Machine-learning estimates for known or invented materials:

formula	space group	case	method	remark	transition level above valence band (0/-1) [eV]
strontium orthogermanate (Sr2GeO4)	#62	Tb on the Sr site (Tb_Sr)	ML-hybrid DFT (HSE06)	further charges may be stable; 4f levels left out	4.78
strontium monofluorophosphate (SrPO3F)	#14	interstitial H atom (H_i)	ML-hybrid DFT (HSE06)	further charges may be stable	4.52
Be1 Cd3 Te4	#215	F on the Te site (F_Te)	ML-r2SCAN+rVV10 with HSE06 band edges	further charges may be stable	0.96
Al1 La2 N3	#44	native La interstitial (La_i)	ML-r2SCAN with HSE06 band edges	further charges may be stable	1.82
Al1 As8 Ga7	#216	N on the As site (N_As)	ML-r2SCAN+rVV10 with HSE06 band edges	further charges may be stable	1.39
Ba1 Br8 K6	#225	S on the Br site (S_Br)	ML-r2SCAN with HSE06 band edges	further charges may be stable	2.64
La1 P3 Si1	#14	N on the P site (N_P)	ML-r2SCAN with HSE06 band edges	further charges may be stable	1.41
Be1 Cu1 Sn1 Te4 Ti1	#2	In on the Sn site (In_Sn)	ML-r2SCAN+rVV10 with HSE06 band edges	further charges may be stable	0.16
Ag1 Cd2 S4 Tl1	#121	vacant Ag site (Va_Ag)	ML-r2SCAN with HSE06 band edges	further charges may be stable	0.10
Hg2P3Cl	C2/c	O on Cl's site	ML-r2SCAN with HSE06 band edges	further charges may be stable	0.76
Bi2 Ge1 O5	#36	N on the O site (N_O)	ML-r2SCAN with HSE06 band edges	further charges may be stable	1.24
silver thiophosphate (Ag3PS4)	#31	N on the S site (N_S)	ML-r2SCAN with HSE06 band edges	further charges may be stable	0.39